Surrogate-model predictions

{"compound": "HfO₂", "space_group": "Pca2₁, no. 29", "system": "substitutional B impurity at the Hf site paired with a substitutional C impurity at the O site", "method": "ML-estimated HSE06", "E_bind (positive means attraction) for neutral pair from neutral constituents [eV]": 4.51}